Surrogate-model predictions

trigonal germanium dioxide (10$\bar{1}$1) on cesium hydride (100) / ML-predicted r2SCAN+rVV10 / W$_{sep}$ 0.96 J/m²
TaRu(101) on calcium(100) / ML-predicted r2SCAN+rVV10 / W$_{sep}$ 2.16 J/m²